Compound; Symmetry; System; Functional; Site-exchange energy for two neighboring atoms [eV]
Pt6AuSn2; C2/c, No. 15; Pt and Sn on each other's sites, charge: 0; ML-DFT (r2SCAN); 1.20
Mg4ZnTe5; R3m, No. 160; Mg and Zn on each other's sites, charge: 0; ML-r²SCAN+rVV10; -0.16
K2ReF6; P-3m1, No. 164; F and Re on each other's sites, charge: 0; ML-DFT (r2SCAN); 7.54
Sr2PF; Fd-3m; F and P on each other's sites, charge: 0; ML-DFT (r2SCAN); 2.09